amorphous Ge21Sb8Se41S30 by ML-r2SCAN+rVV10 (remark: a learned potential made the glass) => Young's modulus 14.3 GPa
melt-quenched amorphous Ti–B (48 at.% Ti and 52 at.% B) by ML-r2SCAN (remark: a learned potential made the glass; the modulus is about 15% above a fully relaxed glass's) => Young's modulus 238 GPa
a-Fe–Ga–B (74 at.% Fe, 7 at.% Ga and 19 at.% B) by ML-r2SCAN (remark: a learned potential made the glass; the modulus is about 15% above a fully relaxed glass's) => Young's modulus 163 GPa
melt-quenched amorphous Al$_{0.59}$Ba$_{0.15}$Si$_{0.14}$Sr$_{0.12}$O$_x$ by ML-r2SCAN+rVV10 (remark: a learned potential made the glass) => Young's modulus 80 GPa
amorphous Fe73B11Mo9K7 by ML-r2SCAN (remark: a learned potential made the glass; the modulus is about 15% above a fully relaxed glass's) => Young's modulus 105 GPa
amorphous Hf60La23Sc17 oxide by ML-r2SCAN+rVV10 (remark: a learned potential made the glass) => Young's modulus 124 GPa
amorphous Mg56Zr44 oxide by ML-r2SCAN+rVV10 (remark: a learned potential made the glass) => Young's modulus 133 GPa
melt-quenched amorphous Y$_{0.6}$La$_{0.18}$Hf$_{0.12}$Si$_{0.1}$O$_x$ by ML-r2SCAN+rVV10 (remark: a learned potential made the glass) => Young's modulus 105 GPa
melt-quenched amorphous Sn–Te–S (65 at.% Sn, 26 at.% Te and 9 at.% S) by ML-r2SCAN+rVV10 (remark: a learned potential made the glass) => Young's modulus 32.9 GPa
melt-quenched amorphous Ga–Hf–Se (39 at.% Ga, 23 at.% Hf and 38 at.% Se) by ML-r2SCAN+rVV10 (remark: a learned potential made the glass) => Young's modulus 64 GPa
melt-quenched amorphous Ba$_{0.56}$Y$_{0.44}$O$_x$ by ML-r2SCAN+rVV10 (remark: a learned potential made the glass) => Young's modulus 54 GPa
amorphous In49Ga34Si17 oxide by ML-r2SCAN+rVV10 (remark: a learned potential made the glass) => Young's modulus 101 GPa